According to ML-PBEsol, Sr16Hf7WO32 (P4/mmm) has an estimated energy band gap of 0.0 eV.
According to ML-r2SCAN, orthorhombic Hf₃ZrSi₄O₁₆ (Cmce) has an estimated energy band gap of 5.1 eV.
According to ML-r2SCAN+rVV10, monoclinic Ge₄BiCoSe₂ (P2/m) has an estimated energy band gap of 0.0 eV.
According to ML-r2SCAN, monoclinic KCu₃Se₂ (Pm) has an estimated energy band gap of 0.5 eV.
At the ML-r2SCAN level, monoclinic CoFeAuGe (C2) shows an estimated energy band gap of 0.0 eV.
At the ML-r2SCAN level, trigonal TiFe₄NiTe₅ (P3̄) shows an estimated energy band gap of 0.0 eV.
At the ML-r2SCAN level, tetragonal Zr₄CuTa (I422) shows an estimated energy band gap of 0.0 eV.
At the ML-r2SCAN level, tetragonal HgBe₄Te₅ (I4̄m2) shows an estimated energy band gap of 1.6 eV.
According to ML-r2SCAN, tetragonal BaPdSn₆ (P4/mmm) has an estimated energy band gap of 0.0 eV.
According to ML-r2SCAN, orthorhombic Ca₄AuSnN₂ (Amm2) has an estimated energy band gap of 0.0 eV.
According to ML-r2SCAN, tetragonal ZrFe₂Co₄Ni₃ (I4/mmm) has an estimated energy band gap of 0.0 eV.
According to ML-r2SCAN, TmZr2Zn6Ga8Ni11 (Amm2) (remark: 4f levels left out) has an estimated energy band gap of 0.0 eV.
At the ML-r2SCAN+U level, cubic Li₄RhF₇ (F4̄3m) shows an estimated energy band gap of 2.7 eV.
According to ML-r2SCAN, hexagonal LaAl₄Si₃ (P6̄m2) has an estimated energy band gap of 0.0 eV.
At the ML-r2SCAN level, tetragonal Ba₅B₂Sb (I4/mcm) shows an estimated energy band gap of 0.0 eV.
According to ML-r2SCAN, cubic NbNi₄Ag (F4̄3m) has an estimated energy band gap of 0.0 eV.